Every entry in this file is a machine-learned estimate of what the listed functional would return, not a calculated or measured result. Some random noise has been added.

[surrogate HSE06] The E_bind (neutral defects, energy cost of separating the pair) for Cl(S)–Sb(S) in molybdenite (MoS2) (P6_3/mmc) is 1.07 eV.
Turning to a substitutional Ti impurity at the Ga site paired with a substitutional La impurity at the In site (Ti(Ga)–La(In)) in monoclinic InGaZnO₄ (P2/m, an ordered alloy), the surrogate HSE06 association energy (isolated defects minus complex) for neutral pair from neutral constituents amounts to 1.10 eV.
When Ru on Mo's site next to Sn on Mo's site in 2H-MoS2 (P63/mmc) is treated with surrogate HSE06, the Eb (> 0 is attractive) for neutral defects is about 0.5 eV.
We consider Al on Ga's site next to Nb on Ga's site in zinc-blende GaAs (F-43m), for which the surrogate HSE06 pairing energy (energy released on pairing) for neutral pair from neutral constituents is 0.3 eV.
For a tellurium dopant on an oxygen site paired with a carbon dopant on an oxygen site (TeO–CO) in tetragonal germanium dioxide, we find the surrogate HSE06 binding energy (positive if they attract) (between neutral defects) to be about 1.4 eV.
Based on surrogate HSE06, the binding energy (isolated defects minus complex) for neutral pair from neutral constituents for the F_O–V_Cu complex in cuprite Cu₂O is estimated at 1.9 eV.
Surrogate HSE06 association energy (energy cost of separating the pair) for neutral pair from neutral constituents for a Be dopant on a Hf site next to Al at an interstitial site in m-hafnium(IV) oxide: 7.90 eV.
Q: What is the surrogate HSE06 pairing energy (isolated neutral defects minus neutral pair, positive if bound) for a complex of an extra aluminum atom on the monolayer and one nickel atom adsorbed on the sheet at nearest-neighbour separation in 1L MoSe$_{2}$? A: 1.32 eV.
Note that the surrogate HSE06 Eb for neutral pair from neutral constituents (> 0 is attractive) for Ge on Zn's site next to interstitial Pt in zinc-blende ZnS (F-43m) is 2.3 eV.
The surrogate HSE06 functional places the complex binding energy (neutral defects, energy cost of separating the pair) for Zr_Al–N_i in θ-Al2O3 at about 4.82 eV.
Note that the surrogate HSE06 Eb (isolated defects minus complex) for neutral defects for a vacancy of Be next to Na on Be's site in wurtzite BeO (P63mc) is about 1.61 eV.
Method: surrogate HSE06; property: pair binding energy (neutral charge states, negative if unbound); structure: the nearest-neighbour pair of one chlorine atom in place of a host Se atom and beryllium on the W sublattice in 1L WSe$_{2}$; value: 2.5 eV.
If surrogate HSE06 is used for a vacancy of O next to Hf on In's site in bixbyite In2O3 (Ia-3), the resulting binding energy (positive if they attract) (between neutral defects) is -1.0 eV.
What does surrogate HSE06 give for the pairing energy for neutral defects (positive = bound) of a Cl–Al defect pair (Cl_Se–Al_W) in 2H-Se2W? 1.92 eV.
For interstitial F next to interstitial Zn in ZnTe (F-43m), surrogate HSE06 gives the binding energy (positive if they attract) (between neutral defects) as 2.23 eV.
At the surrogate HSE06 level, the binding energy for neutral defects (positive = bound) for a fluorine–titanium defect pair (F_As–Tiᵢ) in CuAu-I ordered In₀.₅Ga₀.₅As (an ordered alloy) is 1.38 eV.
As for the (W_i–H_C) defect complex in 4H-silicon carbide, the association energy for neutral defects (positive if bound) with surrogate HSE06 comes out at 5.0 eV.
